Estimated by a model fitted to DFT

{"formula": "HfO2", "sg": "Pca2_1", "case": "vacancy-mediated C diffusion on the O sublattice, polar orthorhombic, +2 charge state", "xc": "surrogate r2SCAN meta-GGA", "migration barrier [eV]": 1.62}